Surrogate-model predictions

[estimated HSE] zinc-blende Si₀.₅Ge₀.₅, Si-site Se paired with Si-site Bi, alloy in an ordered configuration: E_bind for Bi_Si (q = +1) + Se_Si (q = 0) + e⁻ -> (Bi_Si-Se_Si) (q = 0) (positive = bound) = 0.34 eV
[estimated HSE] sapphire (Al₂O₃), Ni in an interstitial position paired with Al-site Zn: E_bind for Zn_Al (q = -1) + Niᵢ (q = +2) -> (Zn_Al-Niᵢ) (q = +1) (positive = bound) = 1.28 eV
[estimated HSE] wurtzite AlN (P63mc), Mg on Al's site next to Re on Al's site: E_bind for Mg_Al (q = -1) + Re_Al (q = -1) -> (Mg_Al-Re_Al) (q = -2) (positive = bound) = -0.43 eV
[ML-estimated HSE] 4H-SiC (P63mc), Be on C's site next to F on C's site: E_bind for Be_C (q = -1) + F_C (q = +3) -> (Be_C-F_C) (q = +2) (positive = bound) = 2.09 eV
[ML-HSE] m-ZrO₂, O-site Te paired with Zr-site Ga (remark: shallow levels aren't counted): (1−/1+) thermodynamic transition level above the valence band edge = 2.22 eV
[ML-HSE] diamond cubic Si (Fd-3m), interstitial Be next to interstitial Cu: E_bind for Beᵢ (q = 0) + Cuᵢ (q = 0) -> (Beᵢ-Cuᵢ) (q = 0) (positive = bound) = 0.65 eV
[ML-predicted HSE] anatase TiO₂, Ti-site Zn paired with Ti-site Ga: E_bind for Ga_Ti (q = 0) + Zn_Ti (q = 0) -> (Ga_Ti-Zn_Ti) (q = 0) (positive = bound) = 0.63 eV
[estimated r²SCAN] fluorite-type CaF₂, vacancy-assisted diffusion of substitutional Re on Ca sites, q=-1: migration barrier = 2.48 eV
[ML-predicted HSE] 2H-MoS₂ (P6₃/mmc, No. 194), Mo-site Ag paired with Mo-site Ag: E_bind for Ag_Mo (q = 0) + Ag_Mo (q = 0) -> (Ag_Mo-Ag_Mo) (q = 0) (positive = bound) = 0.91 eV
[estimated HSE] fluorite CeO₂, Ce-site Zr paired with Ce-site Mg: E_bind for Mg_Ce (q = -2) + Zr_Ce (q = 0) -> (Mg_Ce-Zr_Ce) (q = -2) (positive = bound) = 0.27 eV
[ML-estimated HSE] cubic Y2O3 (Ia-3), Sn on Y's site next to interstitial Cl: E_bind for Sn_Y (q = +1) + Clᵢ (q = -1) -> (Sn_Y-Clᵢ) (q = 0) (positive = bound) = 0.67 eV
[ML-predicted HSE] GaN, Cu in an interstitial position paired with Ga-site Al: E_bind for Al_Ga (q = 0) + Cuᵢ (q = +2) -> (Al_Ga-Cuᵢ) (q = +2) (positive = bound) = 0.02 eV